Predictions of a model fitted to DFT for materials that may not exist (not simulated directly):

Calculations on Mn2FeGa2IrAl2 in C2/m with ML-r²SCAN yield a C33 of 221 GPa.
Calculations on Sc2ZrZn3 in Imma with ML-r²SCAN yield a C33 of 139 GPa.
Calculations on strontium yttrium silver selenide (Sr<sub>2</sub>YAgSe<sub>4</sub>) in P2/m with ML-r2SCAN+rVV10 yield a C33 of 88 GPa.
Calculations on magnesium tungsten oxide (Mg<sub>3</sub>WO<sub>6</sub>) in R-3 with ML-r²SCAN yield a C33 of 231 GPa.